compound & symmetry & case & functional & remark & (0/-1) CTL above the VBM [eV] \\
\hline
monoclinic calcium monoaluminate & P2$_{1}$/m & Na dopant on a Ca site & ML-r²SCAN with HSE06 band edges & further charges may be stable & 1.22 \\